Surrogate-model predictions for possibly hypothetical materials (not first-principles results):

CaNiAs₂O₇ (No. 2) / ML-r²SCAN+U and HSE06 / ε_s 10